Estimates for ideal, clean interfaces

Q: What does estimated r2SCAN+rVV10 give for the Pt (111)/W-terminated WC (0001) interface (remark: this method has passed no lab check, and failed one on pairs that react)?
A: The work of separation is 5.7 J/m².

Task: estimate the estimated r2SCAN+rVV10 result for Ba$_{3}$SnO (111) [Pm$\bar{3}$m] covered by Mo (100) [Im$\bar{3}$m].
Answer: work of separation 2 J/m²

Task: estimate the estimated r2SCAN+rVV10 result for ScAl$_{3}$ (110) [Pm$\bar{3}$m] covered by MoP (10$\bar{1}$0) [P$\bar{6}$m2].
Answer: work of separation 2.8 J/m²

Task: estimate the estimated r2SCAN+rVV10 result for P4/nmm Ta2Se(001) on Fm-3m Xe(100) (remark: this method failed a lab check: work of separation).
Answer: work of separation 0.2 J/m²